Estimates for ideal, clean interfaces

ML-r2SCAN+rVV10 predicts that cubic Ca$_3$SnO(110) on a cubic CsCl(110) substrate has an interfacial work of separation of 0.4 J/m2.
ML-r2SCAN+rVV10 gives cubic BaNbO$_3$(110) on a monoclinic Ca$_3$WO$_6$(001) substrate (remark: this method failed a lab check: work of separation) an interfacial work of separation of 1.7 J/m2.
ML-r2SCAN+rVV10 gives orthorhombic PdGe(101) on a rhombohedral Sb$_2$Te$_2$Se(0001) substrate (remark: this method failed a lab check: work of separation) an interfacial work of separation of 0.9 J/m2.
ML-r2SCAN+rVV10 gives cubic TaC(100) on a cubic CoSi(111) substrate an interfacial work of separation of 3.4 J/m2.
ML-r2SCAN+rVV10 gives a film of Pd(111) on Zr-terminated SrZrO$_3$(010) (remark: this method failed a lab check: a work of adhesion's change between two substrates) an interfacial work of separation of 1.4 J/m2.
ML-r2SCAN+rVV10 gives a film of Sr(001) on Sc-terminated ScB$_2$(11$\bar{2}$1) (remark: this method has passed no lab check, and failed one on pairs that react) an interfacial work of separation of 1.2 J/m2.
ML-r2SCAN+rVV10 predicts that I4/m Ti5Te4(100) on Fm-3m LaS(100) has an interfacial work of separation of 0.5 J/m2.
ML-r2SCAN+rVV10 predicts that orthorhombic TiB(001) on a trigonal SrMg$_2$N$_2$(0001) substrate (remark: this method failed a lab check: work of separation) has an interfacial work of separation of 2.3 J/m2.
ML-r2SCAN+rVV10 gives Fm-3m InTe(111) on C2/m NbTe2(20-1) an interfacial work of separation of 0.5 J/m2.
ML-r2SCAN+rVV10 gives Ta2Ni(110) [I4/mcm] grown on BaSnF6(11-20) [R-3] (remark: this method failed a lab check: work of separation) an interfacial work of separation of 3 J/m2.
ML-r2SCAN+rVV10 gives rhombohedral Ni$_3$S$_2$(10$\bar{1}$1) on a cubic Cu(111) substrate an interfacial work of separation of 1.9 J/m2.
ML-r2SCAN+rVV10 predicts that Fm-3m HgPo(100) on Pm-3m ScRh3(100) has an interfacial work of separation of 2.8 J/m2.
ML-r2SCAN+rVV10 predicts that orthorhombic ZrTe$_5$(010) on a rhombohedral KSmS$_2$(0001) substrate (remark: this method failed a lab check: work of separation) has an interfacial work of separation of 0.3 J/m2.
ML-r2SCAN+rVV10 gives Pm-3m ScAl3(100) on P4/nmm BaHCl(001) (remark: this method failed a lab check: work of separation) an interfacial work of separation of 0.3 J/m2.
ML-r2SCAN+rVV10 gives Ca(111) on Nb2C(01−12) (anti-CdI2 structure) (remark: this method has passed no lab check, and failed one on pairs that react) an interfacial work of separation of 2 J/m2.
ML-r2SCAN+rVV10 predicts that Pnma Ru2Si(001) on Fm-3m BaO(100) (remark: this method failed a lab check: work of separation) has an interfacial work of separation of 1.5 J/m2.